crystal, space group, case, theory, ionization potential [eV]
orthorhombic La2TiO5 (101) surface, -, from the bulk band edges, ML-hybrid DFT (HSE06), 6.48
CuCd(SO4)2 (001) surface, "P2_1/c, No. 14", from the bulk band edges, ML-hybrid DFT (HSE06), 9.04
RbBe2InF8 (401) surface, "C2/m, No. 12", from the bulk band edges, ML-hybrid DFT (HSE06), 10.94
AlV3O6, Ia-3, "(211) surface, from the bulk band edges", ML-DFT (r2SCAN), 4.78
Ca5Sn2P6 (201) surface, "Pbam, No. 55", from the bulk band edges, ML-hybrid DFT (HSE06), 3.62
CdFe2Te4 (100) surface, "Pmn2_1, No. 31", from the bulk band edges, ML-hybrid DFT (HSE06), 5.59
SrF2, Fm-3m, "(211) surface, from the bulk band edges", ML-DFT (r2SCAN), 7.98
GdAgTeS (10-17) surface, "R-3m, No. 166", from the bulk band edges, ML-r2SCAN+rVV10, 5.26
Sc3AlO6 (010) surface, "Cmc2_1, No. 36", from the bulk band edges, ML-DFT (r2SCAN), 7.76
Rb2GdYO4 (10-14) surface, "P-3m1, No. 164", from the bulk band edges, ML-DFT (r2SCAN), 3.81
potassium trithiostannate (101) surface, "C2/c, No. 15", from the bulk band edges, ML-hybrid DFT (HSE06), 5.59
CaY4O7 (100) surface, "Pmn2_1, No. 31", from the bulk band edges, ML-hybrid DFT (HSE06), 5.73
Sr2Cd3Se5 (001) surface, "I-4m2, No. 119", from the bulk band edges, ML-hybrid DFT (HSE06), 6.03
Ac2SiO5 (20-1) surface, "C2/c, No. 15", from the bulk band edges, ML-hybrid DFT (HSE06), 6.54
barium zincate (0001) surface, "R-3m, No. 166", from the bulk band edges, ML-hybrid DFT (HSE06), 3.85
CaCdSi4N4O4, P-1, "(101) surface, from the bulk band edges", ML-hybrid DFT (HSE06), 6.53
copper tungstate (101) surface, "P-1, No. 2", from the bulk band edges, ML-hybrid DFT (HSE06), 8.46
zinc selenate (112) surface, "Cmcm, No. 63", from the bulk band edges, ML-r2SCAN+U, 8.46
Cu2BeGeS4, Pmn21, "(010) surface, from the bulk band edges", ML-hybrid DFT (HSE06), 5.49
Eu3P2S8, R-3c, "(12-32) surface, from the bulk band edges", ML-hybrid DFT (HSE06), 5.18
CsHf2V3O12 (110) surface, "P2_13, No. 198", from the bulk band edges, ML-hybrid DFT (HSE06), 9.64
CdVO3, Cmcm, "(010) surface, from the bulk band edges", ML-hybrid DFT (HSE06), 6.95
KCuHfSeS2 (041) surface, "Cmcm, No. 63", from the bulk band edges, ML-r2SCAN+rVV10, 4.50
trirutile nickel tantalate (110) surface, -, from the bulk band edges, ML-DFT (r2SCAN), 7.85